Properties predicted by machine learning for possibly hypothetical materials.

| crystal | space group | method | lowest principal unscreened plasma frequency [eV] |
|---|---|---|---|
| Sn₂RuInC | P4/mmm | ML-DFT-r2SCAN | 4.38 |